Estimates, from a fitted model

# ML-estimated band gap [eV]; ML-estimated enthalpy of formation [eV/atom]
Pr3TeO6Cl3 3.6 -2.84
Na2CoMn3O8 1.3 -1.90
PrGa3Gd10Cr2O24 3.8 -3.33
ZnCu2Sn0.68Ge0.32S4 1.6 -0.58
ZnCr2S3.68Se0.32 (Fd-3m, #227) 1.7 -0.96
VGe2O6 2.1 -2.12
Sr4SbPO 1.5 -1.74
Al0.93Ga0.07As0.56N0.44 1.7 -0.82
ZnTe0.25S0.75 2.9 -0.91
In8S0.41Te14.59 1.0 -0.35
Cs3SmSi0.03As1.97S8 2.3 -1.11
Y1.6Gd0.4SiO5 6.6 -3.76
CsFeSiS2O8 3.5 -1.97
Cs2.7Rb0.3VS4 2.3 -1.35
Si3Sb3Ir 0.77 -0.27
Sr0.8Eu0.2ScAgS3 2.2 -1.78
Rb3Fe3Sb2Cl18 2.3 -1.33
BaTm2S4 2.9 -2.42
Ba2Ca1.3Cd0.7Tm4O10 4.7 -3.46
Ba2ScInTe5 1.2 -1.42
Cs4ErRe2SeF13 2.2 -2.86
Dy3Al0.5SiS3.08Se3.92 2.1 -1.72
CdFeCr3.9In0.1S8 1.2 -0.83
AgRh0.97Ir0.03O2 1.7 -0.69